Ce-Mg compound Ce5Mg41 [I4/m, no. 87] by ML-r2SCAN -> predicted band gap with SOC 0.0 eV
NiGa2Sb3 [P3m1] by ML-r²SCAN+rVV10 -> predicted band gap with SOC 0.0 eV
potassium magnesium indium arsenide (KMgInAs2) [C2/m, no. 12] by ML-HSE06 -> predicted band gap with SOC 1.1 eV
strontium platinum ruthenium oxide (Sr2PtRuO6) [C2/m, no. 12] by ML-r2SCAN -> predicted band gap with SOC 0.2 eV
Y8SbTe3Se3 [R-3m, no. 166] by ML-HSE06 -> predicted band gap with SOC 0.0 eV
Zn4Ga2Ag4HgTe8Se2 [P21/c] by ML-HSE06+D3 -> predicted band gap with SOC 1.1 eV
Cs4KBi3SeO6 [Cc] by ML-HSE06 -> predicted band gap with SOC 3.0 eV
Cu4NbMg3La3S11 [P1, no. 1] by ML-HSE06+D3 -> predicted band gap with SOC 1.5 eV
HfAs2O5 [C2/c, no. 15] by ML-r2SCAN -> predicted band gap with SOC 3.8 eV
Fe3Co2Ru [Cmmm] by ML-r2SCAN -> predicted band gap with SOC 0.0 eV
gallium nickel oxide (GaNiO3) [P2/m, no. 10] by ML-GW (G₀W₀@r²SCAN) -> predicted band gap with SOC 1.0 eV
HfSeTe [P21/m, no. 11] by ML-HSE06 -> predicted band gap with SOC 0.2 eV
Hf2Ir3Sn [P-3m1] by ML-r2SCAN -> predicted band gap with SOC 0.0 eV
NaLa2PaS6 [R-3] by ML-HSE06 -> predicted band gap with SOC 3.0 eV
KScCs2H2F4 [P-3m1, no. 164] by ML-HSE06 -> predicted band gap with SOC 6.0 eV
Ta-Hf-Al compound Ta5Hf4Al [P4/mmm, no. 123] by ML-r2SCAN -> predicted band gap with SOC 0.0 eV